Machine-learning estimates, not calculations

* HfO2 in Pca21, C–Ba complex (C_{O}–Ba_{Hf}): estimated HSE06 (remark: shallow levels aren't counted) transition level below conduction band (-2/-4) 1.95 eV
* ordered Hf0.5Zr0.5O2 in Pc, In–Al complex (In_{Zr}–Al_{Hf}), ordered alloy structure: surrogate HSE06 (remark: shallow levels aren't counted) transition level below conduction band (0/-2) 4.14 eV
* wurtzite AlN in P63mc, vacancy–Mn complex (Vac_{Al}–Mn_{Al}): ML-predicted HSE06 (remark: shallow levels aren't counted) transition level below conduction band (-1/-2) 3.11 eV
* zinc-blende GaAs in F-43m, Ta–Re complex (Ta_{Ga}–Re_{Ga}): surrogate HSE06 (remark: shallow levels aren't counted) transition level below conduction band (0/-1) 0.07 eV